| compound | symmetry | theory | remark | highest phonon wavenumber at q = 0 (without LO–TO splitting) [cm-1] |
|---|---|---|---|---|
| NaB3O5 | Pna21 | ML-r²SCAN | without LO-TO splitting | 1543 |
| NiSbO(PO₄) | No. 19 | ML-r²SCAN+U | without LO-TO splitting | 1146 |
| Ca6Se5O | C2/m | ML-r²SCAN+rVV10 | without LO-TO splitting | 335 |
| La2TaTlZnO8 | P1 | ML-r²SCAN | without LO-TO splitting | 721 |
| Y₂FeB₁₀ | No. 38 | ML-r²SCAN | without LO-TO splitting | 1222 |
| Rb14Zr7Zn14Pt4Se8S31 | P-1 | ML-r²SCAN+U | without LO-TO splitting | 406 |
| BiOI | No. 62 | ML-r²SCAN+rVV10 | without LO-TO splitting | 469 |
| YTi₇Si₈O₂₈ | No. 1 | ML-r²SCAN+U+rVV10 | without LO-TO splitting | 1122 |
| C₁₁H₁₀CrO₃ | No. 2 | ML-r²SCAN+rVV10 | without LO-TO splitting | 3068 |
| VRuAsO₆ | No. 15 | ML-r²SCAN+U | without LO-TO splitting | 728 |
| Cu₂Mg₁₁O₁₃ | No. 12 | ML-r²SCAN | without LO-TO splitting | 623 |
| LiYZnWN4 | Pc | ML-r²SCAN | without LO-TO splitting | 905 |
| CsCa(NH2)3 | P21/c | ML-r²SCAN | without LO-TO splitting | 3561 |
| HfZrON₂ | No. 119 | ML-r²SCAN | without LO-TO splitting | 792 |
| Ca₄TaFe₃Cu₃S₂O₉ | No. 10 | ML-r²SCAN | without LO-TO splitting | 757 |
| Ba3Rh2PtO9 | P63/mmc | ML-r²SCAN | without LO-TO splitting | 695 |
| GeB7 | Imma | ML-r²SCAN | without LO-TO splitting | 1099 |
| YbMn2As6W5 | P-31m | ML-r²SCAN | without LO-TO splitting | 296 |
| BiCo₃O₈ | No. 76 | ML-r²SCAN+U | without LO-TO splitting | 747 |
| KAl₄Ag₃Se₆S₂ | No. 5 | ML-r²SCAN | without LO-TO splitting | 436 |
| Ba(SAuO)2 | C2/c | ML-r²SCAN | without LO-TO splitting | 690 |
| SrSbS₂I | No. 11 | ML-r²SCAN+rVV10 | without LO-TO splitting | 335 |
| CuVOTe | No. 129 | ML-r²SCAN | without LO-TO splitting | 490 |
| GeTaS₄ | No. 12 | ML-r²SCAN+rVV10 | without LO-TO splitting | 378 |